Rough figures, taken from calculations and perturbed at random

compound, system, theory, remark, +5/+4 charge-state transition energy above the VBM [eV]
ferroelectric orthorhombic HfO2, Sr_Hf substitutional defect and C at a site normally held by O on neighbouring sites, approximate HSE06, C_O–Sr_Hf(+5) has rearranged away from the named sites; C_O–Sr_Hf(+5) may not be converged; C_O–Sr_Hf(+4) has rearranged away from the named sites; C_O–Sr_Hf(+4) may not be converged, 0.83